ML-HSE predicts that K_Ba in BaAgP [P-62m] (remark: further charges may be stable) has a (-/0) CTL above the VBM of 0.00 eV.
ML-DD-RSH-CAM gives V_H in N19H20O [Cmc21] (remark: further charges may be stable) a (-/0) CTL above the VBM of 4.32 eV.
ML-DD-RSH-CAM predicts that a vanadium atom occupying a Hf lattice site in Hf3ZrO8 [P1] (remark: further charges may be stable) has a (-/0) CTL above the VBM of 2.66 eV.
ML-r2SCAN+rVV10 with HSE06 band edges predicts that Fe_Sb in In2AlSb3 [I-4m2] (remark: further charges may be stable) has a (-/0) CTL above the VBM of 0.21 eV.